Surrogate-model predictions

hafnium diboride (11-20) [P6/mmm]/Sr4P2O(110) [I4/mmm] interface
functional: ML-r2SCAN+rVV10
remark: this method failed a lab check: work of separation
ideal work of separation: 1.5 J m⁻²